ML estimates for materials that may not exist

Q: What does ML-r2SCAN meta-GGA give for SnMgFe (I4/mmm, no. 139) (remark: without LO-TO splitting)?
A: The highest optical phonon frequency at Γ is 276 cm^-1.

Task: estimate the ML-r2SCAN meta-GGA result for VHfBa2S6 (Fm-3m, no. 225) (remark: without LO-TO splitting).
Answer: highest optical phonon frequency at Γ 395 cm^-1